A fitted model's guesses for possibly hypothetical materials:

| crystal | space group | system | method | remark | result |
|---|---|---|---|---|---|
| amorphous B61Ta30Sc9 oxide | - | - | ML-r2SCAN+rVV10 | a learned potential made the glass | per-atom formation energy -2.79 eV/atom |
| rutile IrO2 (110) on a monoclinic ScNbO4 (010) substrate | - | - | ML-r2SCAN+rVV10 with HSE06 band edges | this method failed a lab check | barrier height Φ_Bn 2.55 eV |
| ZnAl4P4S | P3m1 | (11-20) surface | ML-r2SCAN meta-GGA | - | r2SCAN-calculated adsorption energy E_ads for H2O -1.16 eV |
| InxGa1−xAs (x = 0.8125)/InAs interface, strained to InP (110) | - | - | ML-HSE06 with spin–orbit coupling | this method failed a lab check | valence band offset of In0.8125Ga0.1875As with respect to InAs -0.07 eV |
| (102)-oriented Na2SrZnAs2 surface | Pmc21 | - | ML-r2SCAN meta-GGA | - | E_vac − E_VBM 2.87 eV |
| Chevrel-phase KMo6S8 | - | - | ML-r2SCAN meta-GGA | - | incompressibility 55 GPa |
| Y2H8C13N14 | P21 | (10-2) surface | ML-r2SCAN meta-GGA | - | E_vac − E_VBM 6.70 eV |
| Ag2HfO3 | R-3c | - | ML-HSE06 hybrid DFT | - | predicted energy band gap 2.70 eV |
| KTa(PO4)2 | C2/m | - | ML-r2SCAN meta-GGA | - | static dielectric constant ε_0 9.3 |
| Li3Be6As3N10 | C2/c | - | ML-HSE06+D3 | - | predicted energy band gap 4.58 eV |
| LiTiSCl3 | P-31m | - | ML-HSE06 hybrid DFT | - | predicted energy band gap 1.77 eV |
| Ba2ZrS4 | P42/ncm | diffusion of interstitial sulfur, path: the easiest | ML-r2SCAN+rVV10 on a learned potential's paths | - | migration energy barrier 0.46 eV |